Neural-network predictions for real and hypothetical materials.

- Hf₆SeO (P3̄1c), (101̄2)-oriented surface: ML-DFT (r2SCAN) work function 3.64 eV
- PuSc₂AsS₄ (P6̄c2): ML-hybrid DFT (HSE06) estimated band gap 0.52 eV
- Im-3m Fe(110) on F-43m GaSb(111)B, fit 2: ML-r2SCAN+rVV10 (remark: this method failed a lab check) work of separation 2.58 J/m²
- AlCa₂Ga₄ (P3): ML-DFT (r2SCAN) plasma frequency 3.26 eV
- LaEuY₄Tl₆S₁₂ (Cmc2₁): ML-r2SCAN+rVV10 mean electron effective mass 7.8 electron masses
- MgZnS₂ (I4̄2d), (102)-oriented surface: ML-r2SCAN+rVV10 ionization potential 6.52 eV
- Na₂Sr₇O₈ (R3̄m): ML-r2SCAN+rVV10, without spin-orbit coupling, over all directions mean electron effective mass 0.54 electron masses
- Bi₃SbS₆ (R3): ML-r2SCAN and r2SCAN+rVV10 static dielectric constant 59.5
- 4H-SiC–a-Pr₂O₃ interface: ML-r2SCAN with hybrid band edges (remark: a learned potential made the glass; this method failed a lab check; 4f levels left out) electron barrier -0.29 eV
- NiCoMnF6 (P-31c): ML-r2SCAN+U hole mass 8.3 m_e
- ZnGeP2 (I-42d), neutral Zn vacancy, Zn-rich: ML-DFT (r2SCAN) formation energy 3.24 eV
- C24H32CdHf4O14S2 (P-1): ML-r2SCAN+rVV10 mean electron effective mass 11.9 electron masses
- PbCdF4 (R3): ML-DFT (r2SCAN) bulk modulus 63 GPa
- Tl(TeO₃)I (P2₁/c), (100)-oriented surface: ML-r2SCAN+D4 ionization potential 6.27 eV
- LiCeBe₂H₈ (P3̄): ML-DFT (r2SCAN) mean electron effective mass 33 electron masses
- ZnTaNbO₆ (Cmmm), (010)-oriented surface: ML-DFT (r2SCAN) surface energy 0.74 J/m²
- interface between W (110) and MoO₂ (100): ML-r2SCAN+rVV10 (remark: this method failed a lab check) work of separation 2.75 J/m²
- HfTi₇O₁₆ (Immm): ML-hybrid DFT (HSE06) (remark: without LO-TO splitting) highest zone-center phonon frequency 840 cm⁻¹
- BaMg₂S₃ (C2/m), (010)-oriented surface: ML-r2SCAN+rVV10 ionization potential 4.74 eV
- melt-quenched amorphous SiTaON (29 at.% Si, 5.9 at.% Ta, 49.4 at.% O and 15.6 at.% N): an ML model of a learned potential density 3.41 g/cm³
- cubic K (100) on hexagonal CrSi₂ (101̄0): ML-r2SCAN+rVV10 (remark: this method failed a lab check) work of separation 1.17 J/m²
- Nb₆PdPt (Pm3̄), (321)-oriented surface: ML-DFT (r2SCAN) work function 3.90 eV
- Ti(0001) on Pt2Si(112) (ThH2 structure): ML-r2SCAN+rVV10 (remark: this method failed a lab check) work of separation 4.61 J/m²
- SnHfO3 (Amm2), (010) surface, from the bulk band edges: ML-DFT (r2SCAN) ionization potential 5.30 eV